Estimated by a model fitted to DFT

## Ti2GaN(0001) on a Bi(0001) substrate
ML-estimated r2SCAN+rVV10 results
ideal work of separation (W_sep): 1.75 J m⁻²

## Pm-3m FeRh(100) on P42/mnm TaO2(110)
ML-estimated r2SCAN+rVV10 results
ideal work of separation (W_sep): 2.55 J m⁻²

## P42/mnm RuO2(110) on Fd-3m MgRh2O4(100)
ML-estimated r2SCAN+rVV10 results
remark: this method failed a lab check: work of separation
ideal work of separation (W_sep): 3.23 J m⁻²

## WN(0001) on a TbZn(110) substrate
ML-estimated r2SCAN+rVV10 results
ideal work of separation (W_sep): 4.36 J m⁻²

## P63/mmc Co(0001) on Pnma BiF3(010)
ML-estimated r2SCAN+rVV10 results
remark: this method failed a lab check: work of separation
ideal work of separation (W_sep): 0.75 J m⁻²

## TiAl(101) on top of B-ended aluminium diboride-type ZrB2(0001)
ML-estimated r2SCAN+rVV10 results
remark: this method has passed no lab check, and failed one on pairs that react
separation work: 5.54 J m⁻²

## NdSe(100) on an YCu5(0001) substrate
ML-estimated r2SCAN+rVV10 results
ideal work of separation (W_sep): 1.72 J m⁻²

## Dy2O3(110) on a trigonal La2O3(01-11) substrate
ML-estimated r2SCAN+rVV10 results
ideal work of separation (W_sep): 1.43 J m⁻²

## Ag(111) on a BaTiF6(10-10) substrate
ML-estimated r2SCAN+rVV10 results
remark: this method failed a lab check: work of separation
ideal work of separation (W_sep): 0.27 J m⁻²

## TiRu(100) on a CaGa2As2(11-20) substrate
ML-estimated r2SCAN+rVV10 results
remark: this method failed a lab check: work of separation
ideal work of separation (W_sep): 3.27 J m⁻²

## Cmcm Hf3AlN(010) on Fd-3m LaPt2(110)
ML-estimated r2SCAN+rVV10 results
ideal work of separation (W_sep): 4.17 J m⁻²

## LaSb(100) on a Ta3Al2C(100) substrate
ML-estimated r2SCAN+rVV10 results
ideal work of separation (W_sep): 2.06 J m⁻²